Ta$_2$Ca$_4$O$_9$ [#14], titanium-for-tantalum substitution ($\mathrm{Ti_{Ta}}$) / ML-HSE (remark: further charges may be stable) / E(0/-1) - E$_{VBM}$ 1.19 eV
Ta2Ga3Al4 [C2/m] / ML-r²SCAN / predicted electronic band gap 0.00 eV